crystal	symmetry	case	theory	remark	ionization potential [eV]
YSmAl2O6	R32	(10-14) surface	ML-r2SCAN	4f levels left out	6.65
CdGaPO4(110)	F-43m	-	ML-r2SCAN	-	6.23
La7YTe12(11-1)	C2/c	-	ML-r2SCAN	-	5.22
Cd4AlPTe4(112)	I-4	-	ML-r2SCAN+rVV10	-	5.48
ZnBeTe2(102)	I-42d	-	ML-r2SCAN+rVV10	-	5.52
La3AuS6(1-10)	P-1	-	ML-r2SCAN	-	5.69
Ni3SiO5(100)	C2/m	-	ML-r2SCAN	-	5.36
CuHgMn2O6(010)	C2/m	-	ML-r2SCAN	-	6.24
MgInAsS(11-20)	R3m	-	ML-r2SCAN+rVV10	-	5.29
FrRb3S2(111)	P-4m2	-	ML-r2SCAN+rVV10	-	2.57
SnGeI8	P213	(110) surface	ML-r2SCAN+rVV10	-	6.64
Ti3Ac16O6N16	P-3	(3-2-11) surface	ML-r2SCAN	-	2.61
Ba2SiTe2S2	P21/m	(10-1) surface	ML-r2SCAN+rVV10	-	4.24
LuVO4(OB)	P-1	(1-11) facet	ML-r2SCAN+U+rVV10	-	5.20
GeSnB5	C2	(100) surface	ML-r2SCAN+rVV10	-	4.72
pyrite-type GeO2(210)	-	-	ML-r2SCAN	-	7.66
Li2MgSnSe4(001)	I-42m	-	ML-r2SCAN+rVV10	-	5.25
Sr3Zn12HgS16	C2	(101) surface	ML-r2SCAN	-	5.74
C10H10O4(001)	P-1	-	ML-r2SCAN+rVV10	-	5.52
YInN2	Cmcm	(110) surface	ML-r2SCAN	-	4.48
Cs2Cu2In2Te5(100)	I-4	-	ML-r2SCAN+rVV10	-	4.33
BaWO4-II(011)	-	-	ML-r2SCAN	-	6.66
Li2AuAlAs2	I-42d	(111) surface	ML-r2SCAN	-	4.13
KSbO3(0001)	P6322	-	ML-r2SCAN+rVV10	-	4.19